* RbClF6 (space group R-3m): ML-HSE optical birefringence 0.017
* Sr3Ge2As4 (space group No. 14), point defect N(As), under the most favorable growth conditions for the defect: ML-r²SCAN with HSE06 band edges (remark: further charges may be stable) E_f(q = 0, E_F = E_VBM) 1.64 eV
* C4H7Br5O (space group No. 2): ML-r²SCAN+rVV10 electron DOS mass m_de 5.0 m_0
* Pb2GeSe4 (space group No. 82): ML-r²SCAN+SOC magnitude of the valence-band spin splitting 21.53 meV
* LaSi2AgAu2 (space group No. 164): ML-r²SCAN Q_LSP (−ε′/ε″) at 633 nm 0.05
* Zr2AuC (space group Cmcm): ML-r²SCAN predicted energy gap including spin-orbit interaction 0.00 eV
* Cu3PSe4(110) (Pmn21) deposited on Ba2OTe(001) (P4/nmm): ML-r²SCAN+rVV10 interface dipole 0.87 eV
* Ag2NiCl4 (space group No. 12): ML-r²SCAN r2SCAN band gap without spin-orbit coupling 1.91 eV
* RbLiThCl6 (space group P-31c): ML-r²SCAN+rVV10 shifted to the HSE06 gap n(E ⊥ c) at 589 nm 1.66
* Sc6InFe2Rh (space group No. 139): ML-r²SCAN minimum unscreened ħω_p over polarizations 1.98 eV
* YCuSnS3 (space group No. 62): ML-r²SCAN+SOC magnitude of the valence-band spin splitting 0.00 meV
* BaNbSbO6 (space group P-31c), Ti on Nb's site, in the growth that favours it most: ML-r²SCAN with HSE06 band edges (remark: further charges may be stable) E_f(q = +1, E_F = E_VBM) 0.16 eV
* Cs2LiScF6 (space group No. 225): ML-r²SCAN electron DOS mass m_de 28 m_0
* La2ZnS4 (space group P21/m), Ca on La's site: ML-r²SCAN, against HSE06's band edges ionisation energy of the defect's deepest level with respect to the closer band edge 0.355 eV
* CaGa2O4 (space group C2/m), Er on Ca's site, in the growth that favours it most: ML-r²SCAN with HSE06 band edges (remark: further charges may be stable) E_f(q = +1, E_F = E_VBM) -3.19 eV
* Au3AlMg (space group C2/m): ML-r²SCAN solar absorptance of an opaque sample 25.1 %